Surrogate-model predictions for possibly hypothetical materials (not simulated directly).

[ML-DFT (r2SCAN)] Ca3Be8Al6Ge2N16 (No. 164): volume per atom = 9.78 A^3/atom
[ML-DFT (r2SCAN)] IrSn8 (No. 189): elastic stiffness constant C33 = 88 GPa
[ML-hybrid DFT (HSE06)] Sc2MoO6 (No. 15): αe = 13.7 Å³ per formula unit
[ML-DFT (r2SCAN)] Cu(NO3)2 (No. 148): m*_DOS,h = 7.3 mₑ
[ML-DFT (r2SCAN)] Tc4Os3Al (No. 2): Pugh ratio (K/G) = 2.00
[ML-DFT (r2SCAN)] RuZrAgIn (Pmmm): interband contribution to ε2 at 1.25 eV = 22.2
[ML-r²SCAN+rVV10] Pb(111)/TaN(110) (rock salt structure): equilibrium interface separation deq = 2.42 Å
[ML-r²SCAN+U] Sr2HfMoO6 (No. 14), at 300 K: four-phonon scattering as a percentage of all scattering of heat-carrying phonons = 7.8
[ML-r²SCAN with HSE06 band edges] CaBi2HfO6 (No. 146), Tb at the Ca position (TbCa), in the growth that favours it most (remark: further charges may be stable): E_f(q = 0, EF = E_VBM) = 1.39 eV
[ML-DFT (r2SCAN)] CrTe5 (No. 10): absolute value of the spin polarization at EF = 0.8 %
[ML-r²SCAN+rVV10] K2TiI2Cl4 (No. 12): predicted min. direct gap (incl. SOC) = 1.47 eV
[ML-DFT (r2SCAN)] Mg6Os7Al16 (No. 225): average speed of sound = 3.56 km s⁻¹